Machine-learning estimates, not calculations

γ′-Cu3Al(001) on hexagonal Tb(0001)
functional: ML-r2SCAN+rVV10
ideal work of separation (W_sep): 3 J/m2

hexagonal YB2(11-20) on tetragonal BaSrTi2O6(110) [perovskite (100)]
functional: ML-r2SCAN+rVV10
remark: this method failed a lab check: work of separation
ideal work of separation (W_sep): 1.78 J/m2

tetragonal Nb5Se4(110) on hexagonal TaS2(0001)
functional: ML-r2SCAN+rVV10
ideal work of separation (W_sep): 0.8 J/m2

cubic Nb3Ge(100) on cubic TbHg(100)
functional: ML-r2SCAN+rVV10
ideal work of separation (W_sep): 3.26 J/m2

Cmcm YGe(111) on P-3m1 PtTe2(0001)
functional: ML-r2SCAN+rVV10
ideal work of separation (W_sep): 0.99 J/m2

tetragonal CoPt(001) on tetragonal Ba3TiS5(001)
functional: ML-r2SCAN+rVV10
remark: this method failed a lab check: work of separation
ideal work of separation (W_sep): 1.23 J/m2

I4/mmm In(110) on F-43m BAs(110)
functional: ML-r2SCAN+rVV10
remark: this method failed a lab check: work of separation
ideal work of separation (W_sep): 1.18 J/m2

Pn-3m Cu2O(111) on Fm-3m CoO(100)
functional: ML-r2SCAN+rVV10
ideal work of separation (W_sep): 1.28 J/m2

rhombohedral CdCl2(0001) on cubic Xe(111)
functional: ML-r2SCAN+rVV10
ideal work of separation (W_sep): 0.11 J/m2

Pm-3m ThRh3(100) on Fm-3m Co2MnSn(110)
functional: ML-r2SCAN+rVV10
ideal work of separation (W_sep): 4.32 J/m2

cubic GaSb(100) on tetragonal PbTiO3(210)
functional: ML-r2SCAN+rVV10
ideal work of separation (W_sep): 1.03 J/m2

orthorhombic MoP2(111) on cubic Mg2Ge(111)
functional: ML-r2SCAN+rVV10
remark: this method failed a lab check: work of separation
ideal work of separation (W_sep): 1.29 J/m2

hexagonal Ti5Si3(10-10) on β-W(100)
functional: ML-r2SCAN+rVV10
ideal work of separation (W_sep): 5.24 J/m2

zinc-blende AlSb(100) on cubic CaSe(100)
functional: ML-r2SCAN+rVV10
ideal work of separation (W_sep): 0.71 J/m2

α-Ti3AlC2(0001) on 1T-PtTe2(0001)
functional: ML-r2SCAN+rVV10
ideal work of separation (W_sep): 2.53 J/m2

P2/c Lu2WO6(100) on P63mc ZnO(11-20)
functional: ML-r2SCAN+rVV10
ideal work of separation (W_sep): 1.32 J/m2

B2 YAg(100) on layered LiNbO2(0001)
functional: ML-r2SCAN+rVV10
remark: this method failed a lab check: work of separation
ideal work of separation (W_sep): 0.88 J/m2

hexagonal Ti(10-11) on B2 TbMg(100)
functional: ML-r2SCAN+rVV10
ideal work of separation (W_sep): 2.8 J/m2

β-W(110) on cubic ZrB12(110)
functional: ML-r2SCAN+rVV10
ideal work of separation (W_sep): 5.61 J/m2

cubic YPt3(110) on δ-ZnCl2(010)
functional: ML-r2SCAN+rVV10
remark: this method failed a lab check: work of separation
ideal work of separation (W_sep): 1.58 J/m2

Pbam Y4C5(010) on P63/mmc WS2(0001)
functional: ML-r2SCAN+rVV10
remark: this method failed a lab check: work of separation
ideal work of separation (W_sep): 1.03 J/m2

trigonal TiTe2(0001) on rhombohedral Bi(01-12)
functional: ML-r2SCAN+rVV10
ideal work of separation (W_sep): 0.37 J/m2

Fm-3m BaF2(110) on I4/m Ba2CaWO6(112)
functional: ML-r2SCAN+rVV10
ideal work of separation (W_sep): 0.98 J/m2

hexagonal NiSb(10-10) on hexagonal Hf(0001)
functional: ML-r2SCAN+rVV10
ideal work of separation (W_sep): 2.73 J/m2

CuAu(101) bonded to TiC(001)
functional: ML-r2SCAN+rVV10
remark: this method has passed no lab check, and failed one on pairs that react
separation work: 1.98 J/m2

cubic ZnAl2O4(111) on rhombohedral InF3(01-12)
functional: ML-r2SCAN+rVV10
ideal work of separation (W_sep): 1.26 J/m2

Pt(111) bonded to IrO2(101)
functional: ML-r2SCAN+rVV10
remark: this method has passed no lab check, and failed one on pairs that react
separation work: 2.15 J/m2

hexagonal Tm(0001) on hexagonal LiPd(10-11)
functional: ML-r2SCAN+rVV10
ideal work of separation (W_sep): 2.61 J/m2

Nb(110) on VC(110) (rock salt structure)
functional: ML-r2SCAN+rVV10
remark: this method has passed no lab check, and failed one on pairs that react
separation work: 5.35 J/m2

D022 NbGa3(112) on TaN(10-11) [P-62m]
functional: ML-r2SCAN+rVV10
ideal work of separation (W_sep): 2.67 J/m2

tetragonal FePt(100) on cubic RhSi(111)
functional: ML-r2SCAN+rVV10
ideal work of separation (W_sep): 3.67 J/m2

Pm-3m AuZn(110) on I4/mcm Ta5Ge3(110)
functional: ML-r2SCAN+rVV10
ideal work of separation (W_sep): 3.16 J/m2